crystal & space group & functional & volume [Å³/atom] \\
\hline
CsHg2AlS4 & P3121 & ML-r2SCAN & 28.2 \\